According to ML-r²SCAN with HSE06 band edges, a $\mathrm{N_{O}}$ center in CuGaO$_{2}$ (R$\bar{3}$m) (remark: further charges may be stable) has a transition level above valence band (0/-1) of 0.52 eV.
At the ML-r²SCAN+rVV10 level, melt-quenched amorphous B-Si-H (25 at.% Si and 21 at.% H, balance B, ρ = 2.069 g/cm³) (remark: a learned potential made the glass) shows a formation energy of 0.19 eV/atom.
At the ML-r2SCAN level, the AlGaAs$_{2}$ (001)/WSi$_{2}$ interface shows an interface energy of 2.10 J/m².
At the ML model of a learned potential level, melt-quenched amorphous SiScTaO$_{x}$N$_{y}$ (Si:Sc:Ta = 71:22:7, O:N = 79:21) shows a density of 3.13 g/cm³.
According to ML-HSE06, a $\mathrm{Vac_{As}}$ center in BaAs$_{4}$O$_{8}$(PO$_{4}$)$_{2}$ (I$\bar{4}$2m) (remark: further charges may be stable) has a transition level above valence band (+1/0) of 1.83 eV.
At the ML-r2SCAN level, SmCoAl$_{4}$ (Cmcm) shows a plasma frequency of 4.07 eV.
At the ML-r²SCAN+rVV10 level, melt-quenched amorphous Zn$_{0.62}$In$_{0.3}$Al$_{0.08}$O$_{1.19}$ (remark: a learned potential made the glass) shows a formation energy of -1.76 eV/atom.
According to ML-r²SCAN with HSE06 band edges, a $\mathrm{Ga_{i}}$ center in Y$_{3}$GaO$_{6}$ (R$\bar{3}$) (Δμ at the growth limit of lowest defect ΔH$_{f}$) (remark: further charges may be stable) has a formation energy with Fermi level in mid gap of 2.71 eV.
At the ML-r2SCAN level, a $\mathrm{Vac_{Ti}}$ (q = 0) center in TiSi$_{3}$Ni$_{8}$SnRu$_{3}$ (Cm) (Ti-rich growth conditions) shows a formation energy of 2.65 eV.
According to ML-r2SCAN, the (102) surface of HgZnS2 (I-42d) has an ionization potential of 6.07 eV.
At the ML-r2SCAN level, Sr$_{2}$TiO(AsO$_{4}$)$_{2}$ (Cc) shows a shear modulus of 48.4 GPa.
According to ML-r²SCAN with hybrid band edges, an amorphous Dy$_{0.7}$Ho$_{0.3}$O$_{1.5}$/4H-SiC gate stack (remark: a learned potential made the glass; this method failed a lab check; 4f levels left out) has an electron barrier of -0.23 eV.